Sb₃SBr₇ (P-3m1) by ML-r²SCAN+rVV10 => hole mass 2.10 m_e
BaSr₃As₂H₂ (Cm) by ML-r2SCAN => hole mass 1.37 m_e
K₂Sc₂VAsO₉ (Cm) by ML-r²SCAN+U => hole mass 4.8 m_e
Sr2Pd2O7 (C2/m) by ML-r²SCAN+U => hole mass 5.1 m_e
BaCd₃Ti₄O₁₂ (barium cadmium titanium oxide) (I4mm) by ML-r2SCAN => hole mass 1.65 m_e
CaP₂GeTe₂Se₂ (P2₁/m) by ML-r²SCAN+rVV10 => hole mass 0.48 m_e
Ca₂AlNbO₆ (calcium aluminum niobium oxide) (Fm-3m) by ML-r²SCAN+U => hole mass 1.71 m_e
NaLi2SF (P3m1) by ML-r²SCAN+rVV10 => hole mass 1.67 m_e
NaCr₂W₂OF₁₁ (C2) by ML-r²SCAN+U => hole mass 16.1 m_e
CrV3O7 (P-1) by ML-r²SCAN+U => hole mass 3.8 m_e
C₁₀H₂₈Cl₂N₂O₂S₂ (P-1) by ML-r²SCAN+rVV10 => hole mass 12.0 m_e
Cs₂CeI₄Cl₂ (C2/m) by ML-r²SCAN+rVV10 => hole mass 1.54 m_e
Na₃BaCa₂Sb₃ (sodium barium calcium antimonide) (Amm2) by ML-r²SCAN+rVV10 => hole mass 0.45 m_e
B₆Sb (R-3m) by ML-r2SCAN => hole mass 0.62 m_e
MgRaPtO₄ (magnesium radium platinum oxide) (Imma) by ML-r2SCAN => hole mass 1.82 m_e
AcCoSbO₆ (C2) by ML-r²SCAN+U => hole mass 4.9 m_e